ML-r2SCAN predicts that Mn as a dilute alloying solute in elemental tin (I41/amd) has a ΔH_sol (elemental solute reference) of 0.5 eV.

ML-r2SCAN predicts that YB2 on Si(001) has an interfacial energy σ of 1.0 J/m².